Machine-learning estimates, not calculations

Q: What does surrogate HSE06 give for interstitial N diffusion in orthorhombic yttrium fluoride [Pnma] (singly positive)?
A: The migration barrier is 1.23 eV.

Task: estimate the ML-predicted r2SCAN result for La migration by the interstitial mechanism in Si [Fd-3m] (diamond-cubic, charge +1).
Answer: migration barrier 1.5 eV

Q: What does surrogate r2SCAN give for W migration by the interstitial mechanism in ZrO2 [P21/c] (monoclinic, charge +3)?
A: The migration barrier is 2.6 eV.

Task: estimate the ML-predicted r2SCAN result for interstitial W diffusion in α-quartz germanium dioxide [P3₁21] (triply positive).
Answer: migration barrier 1.16 eV

Task: estimate the ML-predicted HSE06 result for interstitial Ge diffusion in anatase titanium dioxide [I4₁/amd] (net charge 0).
Answer: migration barrier 1.03 eV

Q: What does surrogate r2SCAN give for interstitial C diffusion in θ-alumina [C2/m] (net charge +4)?
A: The migration barrier is 1.68 eV.

Q: What does estimated HSE06 give for Cr migration by the interstitial mechanism in HfO2 [Pca21] (polar orthorhombic, charge +1)?
A: The migration barrier is 2.69 eV.

Q: What does surrogate r2SCAN give for interstitial P diffusion in zinc-blende ZnTe [F-43m] (singly positive)?
A: The migration barrier is 0.44 eV.

Task: estimate the ML-estimated r2SCAN result for Mo migration by the interstitial mechanism in InP [F-43m] (zinc-blende, charge +4).
Answer: migration barrier 1.76 eV

Q: What does ML-predicted r2SCAN give for interstitial Ta diffusion in zinc-blende gallium phosphide [F-43m] (net charge 0)?
A: The migration barrier is 1.57 eV.

Task: estimate the estimated HSE06 result for interstitial Ge diffusion in tetragonal tin monoxide [P4/nmm] (doubly positive).
Answer: migration barrier 0.89 eV

Q: What does ML-HSE06 give for Hf migration by the vacancy mechanism in SiC [P63mc] (4H, on Si's site, paired with a vacancy of Si, charge 0)?
A: The migration barrier is 5.61 eV.